ML estimates (not calculations).

ML-r²SCAN predicts that Ca4TlReO6 (calcium thallium rhenium oxide) in #166 has a predicted bandgap of 0.36 eV. ML-r2SCAN+rVV10 gives Ag2Ge2BSe4 in #148 a predicted bandgap of 0.50 eV. ML-r²SCAN gives AuPbAsO4 in #13 a predicted bandgap of 1.63 eV. ML-r2SCAN+rVV10 gives Ra2Nb2O7 in Cmc21 a predicted bandgap of 3.12 eV. ML-rev-vdW-DF2 predicts that rubidium sulfide (Rb2S) in #142 has a predicted bandgap of 1.76 eV. ML-r²SCAN predicts that Nd2MgIr4Si3 in P-4m2 (remark: 4f levels left out) has a predicted bandgap of 0.00 eV. ML-r²SCAN gives BaRuV2O8 (barium ruthenium vanadium oxide) in #147 a predicted bandgap of 0.33 eV. ML-r²SCAN gives Cd4AsI5 in #71 a predicted bandgap of 1.04 eV.